| Crystal | Space group | Theory | Result |
|---|---|---|---|
| monoclinic Pb4Pt7Ba3 | #12 | ML-DFT-r2SCAN | rms Fermi velocity 4.14 ×10⁵ m/s |
| cubic NiCo15Mn3Hf3 | #229 | ML-DFT-r2SCAN | volume 12.4 Å³ per atom |